According to ML-r²SCAN, an amorphous SiO<sub>2</sub>/HfO<sub>2</sub> gate stack with 50% Th–50% Ta oxide dipole layer (remark: a learned potential made the glass; this method failed a lab check; the HfO2 is largely crystalline) has a ΔV<sub>T</sub> of -0.254 V.

At the ML-r²SCAN level, amorphous SiO2/HfO2 with an oxide layer of 50% Be and 50% U (remark: a learned potential made the glass; this method failed a lab check; the HfO2 is largely crystalline) shows a ΔV<sub>T</sub> of -0.057 V.